Estimates, from a fitted model

The ML-estimated band gap shown by AgCeBaS3 is 2.18 electronvolts.
So the ML-estimated band-gap energy of RbSb2.6Bi0.4Se5 is 1.20 electron-volts.
- V4FeC4O10: ML-estimated volume per atom ~ 11.03 Å³ per atom
props['Sr3B2N4']['ML-estimated formation enthalpy'] = '-1.22 eV/atom'
fwiw the ML-estimated lattice constant c of Os2Cu0.8Co0.2Ge (P4/mmm) is 4.321 Å
The ML-estimated lattice thermal conductivity of Bi2InK3 lies near 0.66 W/(m K).
So the ML-estimated band gap of CsSn0.86Ge0.14Br3 is 1.5 electron-volts.
Note that the room-temperature ML-estimated bulk modulus of orthorhombic MoInC [Cmcm] is 149 GPa.
# ML-estimated volume modulus of Ba0.67Ca0.33O: 80 GPa
The ML-estimated T_m of Ru3Pd, for what it's worth, is 2069 K.
The room-temperature ML-estimated shear modulus in Ga6P is 37 gigapascals.
IIRC the ML-estimated band gap energy of InRbTe4 is around 1.89 electronvolts.